melt-quenched amorphous Zr<sub>62</sub>P<sub>38</sub> (at.%) | ML-r²SCAN (remark: a learned potential made the glass) | formation energy per atom: -1.0 eV/atom
melt-quenched amorphous Ta<sub>50</sub>Cu<sub>30</sub>Ti<sub>20</sub> | ML-r²SCAN (remark: a learned potential made the glass) | formation energy per atom: 0.1 eV/atom